Formula & Symmetry & System & Theory & Remark & Result \\
\hline
Ag4NiIn & C2/m & - & ML-r2SCAN & - & r.m.s. Fermi speed 8 ×10⁵ m/s \\
AlAsO4 & Cmcm & Zr on O's site & ML-HSE06 & further charges may be stable & donor level (0/+1) below E$_{c}$ 1.8 eV \\
Zr$_{8}$Fe$_{4}$Ti$_{4}$P$_{3}$N$_{12}$S & #99 & - & ML-r2SCAN & - & ρ 6.1 g/cm3 \\
PaSe$_{2}$BrI & #2 & - & ML-r2SCAN+rVV10 & - & density of states effective mass of holes 14 m_e \\